XeNO3F (P21/c, no. 14) by ML-r2SCAN+rVV10 -> me* 3.2 m_0
CoLi31O8Br16 (P4mm, no. 99) by ML-HSE06 -> predicted band-gap energy 3.24 eV